# Neural-network predictions for real and hypothetical materials (not calculations)

Y3ZnCu3Sn3TePd6 (space group C2) / ML-r²SCAN / universal anisotropy index: 0.74
triclinic CdCaFe(PO<sub>4</sub>)<sub>2</sub> (space group P-1, No. 2) / ML-r²SCAN+U / density: 4.23 g/cm³